{"formula": "InSbF4", "sg": "#31", "xc": "ML-r2SCAN shifted to the HSE06 gap", "birefringence at long wavelengths": 0.066}
{"formula": "BaV2In6Sn4Os2", "sg": "#115", "xc": "ML-r²SCAN", "elastic constant (C33) [GPa]": 130}
{"formula": "Gd3Y9Si2S22", "sg": "#63", "case": "at 300 K", "xc": "ML-r²SCAN", "lattice thermal conductivity (c) [W/(m K)]": 1.70}
{"formula": "interface of InGaAs (In fraction 0.3125) with AlAsSb (Sb fraction 0.6875), strained to GaP (001)", "xc": "ML-HSE06+SOC", "predicted second layer's gap [eV]": 0.65}